* non-crystalline Ge34Te29S19Si15Sb3: ML-r2SCAN+D3 (remark: a learned potential made the glass) estimated electronic gap not counting tail states 1.27 eV
* C7H11NNiO8 [P-1]: ML-r2SCAN+U estimated band gap 3.20 eV
* Fm-3m LiF(100) on R-3m GeSb2Te4(0001): ML-r2SCAN+rVV10 with HSE06 band edges ΔEv (LiF relative to GeSb2Te4) -4.82 eV
* Mo(110)/SnO2(100) stack: ML-r2SCAN+rVV10 with HSE06 band edges electron barrier height -0.50 eV
* Nb2Se3(10-1) (P2_1/m) on MgO(100) (Fm-3m): ML-r2SCAN+rVV10 (remark: this method failed a lab check) work of separation W_sep 0.38 J m⁻²
* BiOBr(001) (P4/nmm)/SrCaSi(100) (Pnma) interface: ML-r2SCAN+rVV10 with HSE06 band edges ΔEv (BiOBr relative to SrCaSi) -3.21 eV
* Fm-3m PbSe(110) on P42/mnm TiO2(110): ML-r2SCAN+rVV10 with HSE06 band edges ΔEv (PbSe relative to TiO2) 2.94 eV
* Pr4MnCo [P-6m2]: ML-r2SCAN meta-GGA incompressibility 37.8 GPa
* TlTi2F7 [Cmmm]: ML-r2SCAN+U hole effective mass 16.7 m_e
* Cu6Mn9O20 [C2/m]: ML-r2SCAN+U incompressibility 165 GPa
* Ca2MnTeO6 [I4/m], (101) slab, from the bulk band edges: ML-r2SCAN+U E_vac − E_VBM 3.58 eV
* Ir6Zn5Ga [Immm], (001) slab: an ML model of the study of adsorption in HSE06 (starting from r2SCAN's structures) HSE06 adsorption energy of CO -2.41 eV
* non-crystalline SnO2-Ga2O3-ZnO (molar ratio 51.2:22:26.8): ML-r2SCAN+rVV10 (remark: a learned potential made the glass) E_form -1.81 eV per atom
* LaIn0.5Lu0.5O3/YAl0.75Sc0.25O3 on K0.5Ag0.5TaO3(001): an ML model of a dielectric-dependent hybrid with spin–orbit coupling (remark: this method failed a lab check) ΔEc (YAl0.75Sc0.25O3 relative to LaIn0.5Lu0.5O3) 0.43 eV
* monolayer SnSe2 on PtTe2: ML-r2SCAN+rVV10 with HSE06 band edges (remark: this method failed a lab check) electron barrier height 0.15 eV
* NaU3O8 [P-62m]: ML-PBE0 (remark: without LO-TO splitting) highest-frequency Γ mode without LO–TO splitting 738 cm-1